formula; symmetry; functional; estimated band gap Eg [eV]
C₁₀H₁₀Cl₂N₂; C2/c; ML-r2SCAN+rVV10; 3.3
CoPt₂Sn₄; R-3m; ML-r2SCAN meta-GGA; 0.0
Ni₂PtZn₂; C2/m; ML-r2SCAN meta-GGA; 0.0
Ti₃NiIr₂In₂Ga; Amm2; ML-r2SCAN meta-GGA; 0.0
Na2ZrUSb2O9; P-1; ML-r2SCAN+rVV10; 1.7
Sr2CaSbN; P4/mmm; ML-r2SCAN+rVV10; 0.3
Ba2(Se2O5)(SeO3); P-1; ML-r2SCAN meta-GGA; 3.9
Tl₂TeTh₂S₆; C2/m; ML-r2SCAN meta-GGA; 2.0